Surrogate-model predictions

- BaSiN2(010) on Ba2ZnO3(001): surrogate r²SCAN+rVV10 ideal work of separation 0.69 J/m^2
- KPrO2(10-14) on CdZnTe2(100) [zincblende (110)]: surrogate r²SCAN+rVV10 ideal work of separation 0.47 J/m^2
- hexagonal MoTe2(0001) on NaYS2(0001): surrogate r²SCAN+rVV10 ideal work of separation 0.27 J/m^2
- t-HfO2(001) on RbHoO2(10-14): surrogate r²SCAN+rVV10 ideal work of separation 1.05 J/m^2
- ScNi2(111) on BaAg5(0001): surrogate r²SCAN+rVV10 ideal work of separation 2.62 J/m^2
- BaCu2Se2(100) on RbDyS2(0001): surrogate r²SCAN+rVV10 ideal work of separation 0.55 J/m^2
- ScPt(111) on PrMg2(111): surrogate r²SCAN+rVV10 ideal work of separation 2.62 J/m^2
- MoB2(10-14) on YPt3(111): surrogate r²SCAN+rVV10 ideal work of separation 3.52 J/m^2
- Fd-3m YNi2(111) on P63/mmc Ti3Al(0001): surrogate r²SCAN+rVV10 ideal work of separation 3.33 J/m^2
- Im-3 IrAs3(100) on P63/mmc MoSe2(0001): surrogate r²SCAN+rVV10 ideal work of separation 0.31 J/m^2
- Ag(111) on RbAlF4(001): surrogate r²SCAN+rVV10 (remark: this method failed a lab check: work of separation) ideal work of separation 0.16 J/m^2
- Na3Sb(10-10) on 6H SiC(0001)B: surrogate r²SCAN+rVV10 ideal work of separation 1.47 J/m^2
- NdTe(100) on AlSb(100): surrogate r²SCAN+rVV10 (remark: this method failed a lab check: work of separation) ideal work of separation 1.3 J/m^2
- Y4C5(110) on Ti2N(111): surrogate r²SCAN+rVV10 ideal work of separation 2.93 J/m^2
- Fd-3m LaMg2(111) on P63/mmc NiSb(10-10): surrogate r²SCAN+rVV10 ideal work of separation 2.32 J/m^2
- Pd2Si(11-21) on HgIn(11-20): surrogate r²SCAN+rVV10 ideal work of separation 1.77 J/m^2
- I41/amd LuVO4(110) on 4H SiC(10-10): surrogate r²SCAN+rVV10 ideal work of separation 2.14 J/m^2
- NaAlF4(010) on CdP2(110): surrogate r²SCAN+rVV10 ideal work of separation 0.3 J/m^2
- PdCu3(110) on rhombohedral LaAlO3(01-12): surrogate r²SCAN+rVV10 (remark: this method failed a lab check: work of separation) ideal work of separation 1.42 J/m^2
- YScO3(110) on TlF(100): surrogate r²SCAN+rVV10 ideal work of separation 0.65 J/m^2
- cubic CdS(110) on CuAlTe2(110): surrogate r²SCAN+rVV10 ideal work of separation 1.13 J/m^2
- NbRu(111) on Cu2MgSiSe4(010): surrogate r²SCAN+rVV10 (remark: this method failed a lab check: work of separation) ideal work of separation 2.15 J/m^2
- BaZnO2(01-12) on PbZrO3(001): surrogate r²SCAN+rVV10 ideal work of separation 1.76 J/m^2
- Fm-3m Th(100) on P63/mcm Nb5N6(0001): surrogate r²SCAN+rVV10 ideal work of separation 2.85 J/m^2
- Mg2V2O7(010) on SrMg2N2(10-11): surrogate r²SCAN+rVV10 ideal work of separation 0.87 J/m^2
- GaAs(110) on AgAlO2(10-10): surrogate r²SCAN+rVV10 ideal work of separation 0.72 J/m^2
- Fm-3m Ag(111) on R-3m RbLuO2(10-14): surrogate r²SCAN+rVV10 (remark: this method failed a lab check: work of separation) ideal work of separation 0.61 J/m^2
- IrSi(010) on Ir(111): surrogate r²SCAN+rVV10 ideal work of separation 4.31 J/m^2
- Fe(110)/Ti2N(101) (anti-rutile structure): surrogate r²SCAN+rVV10 (remark: this method has passed no lab check, and failed one on pairs that react) ideal work of separation 3.42 J/m^2
- CuZn(110)/HfO2(110) (polar orthorhombic hafnia structure): surrogate r²SCAN+rVV10 (remark: this method failed a lab check: a work of adhesion's change between two substrates) ideal work of separation 1.34 J/m^2
- V(110) on CuInSe2(110): surrogate r²SCAN+rVV10 (remark: this method failed a lab check: work of separation) ideal work of separation 2.74 J/m^2
- Ta2Ni(110) on V2C(010): surrogate r²SCAN+rVV10 ideal work of separation 5.6 J/m^2